Estimated by a model fitted to DFT

formula  method  remark  work of separation [J/m^2]
fcc Co (110) covered by C15 LuIr$_{2}$ (110)  ML-estimated r2SCAN+rVV10  -  3.7
R-3m SrSn2As2(0001) on P63/mmc Nd(0001)  ML-estimated r2SCAN+rVV10  -  1.4
P63/mmc NiAs(10-11) on C2/m BaBiO3(111)  ML-estimated r2SCAN+rVV10  this method failed a lab check: work of separation  1.6
tetragonal BaTiO$_{3}$ (210) covered by orthorhombic TlI (010)  ML-estimated r2SCAN+rVV10  -  0.6